{"compound": "K2CdGeSe2S2", "space_group": "Fmm2", "system": "at 300 K", "method": "ML-r2SCAN+rVV10", "median τ of heat-carrying phonons [ps]": 6}
{"compound": "Cs3In2Br9", "space_group": "R-3c", "system": "at 300 K", "method": "ML-r2SCAN+rVV10", "median τ of heat-carrying phonons [ps]": 6}
{"compound": "Rb2MnNb6Cl18", "space_group": "R-3", "system": "at 300 K", "method": "ML-r2SCAN+U", "median τ of heat-carrying phonons [ps]": 9}
{"compound": "BaYMg5AsP4", "space_group": "Fddd", "system": "at 300 K", "method": "ML-r2SCAN+rVV10", "median τ of heat-carrying phonons [ps]": 8}
{"compound": "Y2RhAsO7", "space_group": "Imma, No. 74", "system": "evaluated at temperature T = 300 K", "method": "ML-r²SCAN", "median τ of heat-carrying phonons [ps]": 13}
{"compound": "BaLaCrO4", "space_group": "P1", "system": "at 300 K", "method": "ML-r2SCAN+U", "median τ of heat-carrying phonons [ps]": 15}
{"compound": "NdTc2O5", "space_group": "Pbam, No. 55", "system": "evaluated at temperature T = 300 K", "method": "ML-r2SCAN+U", "median τ of heat-carrying phonons [ps]": 18}
{"compound": "BaTi4(PO4)6", "space_group": "C2, No. 5", "system": "evaluated at temperature T = 300 K", "method": "ML-r²SCAN", "median τ of heat-carrying phonons [ps]": 1.7}